Machine-learning estimates, not calculations

With surrogate HSE06, we obtain for the tungsten-hafnium pair (W(B)–Hf(B)) in cubic BN (remark: shallow levels aren't counted) a (4+/3+) level relative to the valence band maximum of 0.88 eV. With ML-HSE06, we obtain for the nitrogen-manganese pair (N(O)–Mn(Hf)) in monoclinic HfO2 (P21/c) (remark: shallow levels aren't counted) a (3+/2+) level relative to the valence band maximum of 1.26 eV. With estimated HSE06, we obtain for the manganese-vacancy pair (Mn(i)–Vac(Si)) in diamond cubic Si a pairing energy (positive means attraction) for Vac(Si)[0] + Mn(i)[+] ⇌ (Vac(Si)-Mn(i))[+] of 2.51 eV. With estimated r2SCAN, we obtain for diffusion of tellurium-site fluorine via tellurium vacancies in zinc-blende TeZn (triply positive) a migration barrier of 1.47 eV. Calculations on the vacancy-fluorine pair (Vac(W)–F(Se)) in 2H-Se2W (P63/mmc) with ML-predicted HSE06 yield a pairing energy (positive means attraction) for neutral defects of 2.29 eV. Calculations on the strontium-calcium pair (Sr(Mo)–Ca(Mo)) in 2H-MoS2 with ML-HSE06 yield a pairing energy (positive means attraction) for Ca(Mo)[0] + Sr(Mo)[0] ⇌ (Ca(Mo)-Sr(Mo))[0] of 1.74 eV. With ML-HSE06, we obtain for the cobalt-silicon pair (Co(i)–Si(Ge)) in α-quartz GeO2 a pairing energy (positive means attraction) for neutral defects of 0.13 eV. With ML-estimated HSE06, we obtain for Ba on In's site next to Mg on Ga's site in CuAu-I ordered InGaAs2 (P-4m2) (an ordered alloy) a pairing energy (positive means attraction) for EF = Ev + Eg/2 of -0.18 eV. With ML-HSE06, we obtain for a vanadium substitutional on silicon paired with a cadmium substitutional on silicon in 4H-CSi (P63mc) (remark: shallow levels aren't counted) a (+/0) level relative to the valence band maximum of 0.21 eV. With ML-estimated r2SCAN, we obtain for argon hopping between interstitial positions in tetragonal O2Zr (net charge 0) a migration barrier of 1.28 eV. With ML-HSE06, we obtain for the zirconium-titanium pair (Zr(Sc)–Ti(Sc)) in cubic O3Sc2 (Ia-3) (remark: shallow levels aren't counted) a (-/2-) level relative to the valence band maximum of 5.42 eV. Calculations on the sulfur-phosphorus pair (S(O)–P(Zn)) in B4 OZn with surrogate HSE06 (remark: shallow levels aren't counted) yield a (3+/+) level relative to the valence band maximum of 1.6 eV. With estimated HSE06, we obtain for the iron-boron pair (Fe(Al)–B(Al)) in α-Al2O3 (R-3c) a pairing energy (positive means attraction) for B(Al)[0] + Fe(Al)[0] ⇌ (B(Al)-Fe(Al))[0] of 0.32 eV. With ML-predicted r2SCAN, we obtain for silver hopping between interstitial positions in wurtzite GaN (doubly positive) a migration barrier of 0.81 eV. With ML-r2SCAN, we obtain for Na migration by the interstitial mechanism in LiTaO3 (R3c) (rhombohedral, charge +1) a migration barrier of 1.66 eV. With surrogate HSE06, we obtain for C on N's site next to Ga on Si's site in β-Si3N4 (P63/m) (remark: shallow levels aren't counted) a (-/2-) level relative to the valence band maximum of 3.06 eV. With ML-estimated HSE06, we obtain for the niobium-fluorine pair (Nb(Si)–F(O)) in α-quartz O2Si (P3221) a pairing energy (positive means attraction) for F(O)[+] + Nb(Si)[0] ⇌ (F(O)-Nb(Si))[+] of 0.95 eV. Calculations on manganese hopping between interstitial positions in zinc-blende CdTe (net charge 0) with surrogate r2SCAN yield a migration barrier of 0.57 eV. With estimated r2SCAN, we obtain for diffusion of oxygen-site carbon via oxygen vacancies in rock-salt MgO (doubly positive) a migration barrier of 3.05 eV. Calculations on zirconium hopping between interstitial positions in diamond-cubic C (singly positive) with ML-estimated r2SCAN yield a migration barrier of 2.44 eV. Calculations on the sodium-indium pair (Na(i)–In(Ga)) in ZB AsGa with estimated HSE06 yield a pairing energy (positive means attraction) for neutral defects of 0.04 eV. Calculations on Re migration by the vacancy mechanism in TaC (Fm-3m) (rock-salt, on C's site, paired with a vacancy of C) with estimated r2SCAN yield a migration barrier of 4.1 eV. With ML-predicted HSE06, we obtain for molybdenum hopping between interstitial positions in tetragonal O3SrTi (net charge +4) a migration barrier of 2.53 eV. Calculations on B on Hf's site next to La on Hf's site in HfZrO4 (Pc) (an ordered alloy) with estimated HSE06 yield a pairing energy (positive means attraction) for n-type limit, EF = Ec of 0.06 eV. Calculations on arsenic hopping between interstitial positions in zircon-type HfO4Si (net charge +5) with ML-predicted HSE06 yield a migration barrier of 1.54 eV. Calculations on the hafnium-boron pair (Hf(In)–B(In)) in bixbyite In2O3 (Ia-3) with ML-HSE06 yield a pairing energy (positive means attraction) for neutral defects of 0.18 eV. Calculations on Cl on P's site next to La on In's site in zinc-blende InP (F-43m) with ML-HSE06 yield a pairing energy (positive means attraction) for Cl(P)[0] + La(In)[0] ⇌ (Cl(P)-La(In))[0] of 0.39 eV. Calculations on the silicon-manganese pair (Si(Ga)–Mn(Ga)) in beta-Ga2O3 (C2/m) with ML-predicted HSE06 yield a pairing energy (positive means attraction) for Fermi level at the host's own trapped hole's level of -0.59 eV. With ML-HSE06, we obtain for Si on Y's site next to interstitial Na in cubic Y2O3 (Ia-3) a pairing energy (positive means attraction) for Si(Y)[-] + Na(i)[0] ⇌ (Si(Y)-Na(i))[-] of 1.31 eV. Calculations on the nickel-potassium pair (Ni(i)–K(i)) in cubic GaP with ML-predicted HSE06 yield a pairing energy (positive means attraction) for K(i)[+] + Ni(i)[+] ⇌ (K(i)-Ni(i))[2+] of -0.27 eV. Calculations on the zinc-selenium pair (Zn(Sn)–Se(O)) in rutile O2Sn (P42/mnm) with ML-predicted HSE06 (remark: shallow levels aren't counted) yield a (5+/4+) level relative to the valence band maximum of 0.04 eV. Calculations on S migration by the interstitial mechanism in InGaZnO4 (P2/m) (ordered crystalline, charge -2) with ML-r2SCAN yield a migration barrier of 1.15 eV.